Estimated by a model fitted to DFT

Task: estimate the estimated HSE06 result for the Ca_Zr-La_Zr complex in HfZrO4 [Pc] (an ordered alloy).
Answer: energy gain upon Ca_Zr(-2) + La_Zr(-1) → Ca_Zr–La_Zr(-3) -0.26 eV

Q: What does estimated HSE06 give for substitutional titanium on the silicon sublattice paired with substitutional tungsten on the silicon sublattice in 4H-SiC (remark: shallow levels aren't counted)?
A: The ε(-1/-2) above the valence band maximum is 3.14 eV.

Q: What does estimated HSE06 give for a single Si atom replacing N as a nearest neighbour of Ba occupying one Ga site in hexagonal GaN (remark: shallow levels aren't counted)?
A: The +5/+4 level, VBM-referenced is 0.27 eV.

Task: estimate the ML-estimated HSE06 result for a complex of La on the Hf site and a V_Hf vacancy in monoclinic HfO2 [P21/c] (remark: shallow levels aren't counted).
Answer: E(-1/-3) − E_VBM 2.14 eV

Q: What does estimated r2SCAN give for Zr atom at an interstitial site in the +2 charge state in rutile SnO2?
A: The hopping barrier for long-range diffusion is 1.43 eV.

Q: What does ML-HSE06 give for one F atom in place of a host O atom in the first coordination shell of substitutional Te on the O site in α-quartz SiO2?
A: The neutral binding energy is 1.08 eV.

Task: estimate the surrogate HSE06 result for interstitial Be beside P in place of one Ge atom in SiGe, ordered as zinc blende (the real alloy is random).
Answer: binding energy, neutral complex from neutral partners 0.3 eV

Q: What does ML-predicted HSE06 give for a Na atom occupying an Y site next to Sn replacing an Y atom in cubic Y2O3 [Ia-3]?
A: The binding energy (positive if they attract) (Na_Y(0) + Sn_Y(+1) → Na_Y–Sn_Y(+1)) is 0.54 eV.

Q: What does ML-estimated HSE06 give for In replacing a B atom next to Zn in place of one B atom in cubic BAs [F-43m]?
A: The fixed-charge binding energy for In_B(0) + Zn_B(+1) → In_B–Zn_B(+1) is 0.08 eV.

Q: What does ML-predicted HSE06 give for interstitial K paired with the O monovacancy at nearest-neighbour distance in bixbyite In2O3 (remark: shallow levels aren't counted)?
A: The transition level above valence band (+2/+1) is 2.33 eV.

Task: estimate the ML-HSE06 result for the nearest-neighbour pair of the H interstitial and the Li interstitial in zinc-blende GaAs.
Answer: neutral-state association energy 1.69 eV

Task: estimate the ML-estimated HSE06 result for Ge on Al's site next to interstitial Na in α-Al2O3.
Answer: E_B (neutral) 3.58 eV